Estimates, from a fitted model

# ML-estimated band gap E_g [electronvolts]
BaLa4Cr2Te10: 0.20
Ce2ZnP2I2O14: 3.49
Cs2TeCl4I2: 2.05
Y2Cd2H4S7: 3.02
PrVS4: 1.47
H4CdC6N6: 6.02
ZnB2Se4: 3.06
Ba2.9Nd0.1Al2O6: 5.45
AgIn0.93Sn0.07O2: 3.00
CsZr0.24W1.76O6: 3.44
Ni2SbN3: 1.11
SrZr0.14Ti0.86O3 [Pm-3m]: 3.24
As2Se2.3S0.7: 1.94
Gd2B4O1.8S7.2: 3.12
Li0.57Zn0.43Ga0.2Ge1.8N3: 3.46
CsCeCdS3: 2.67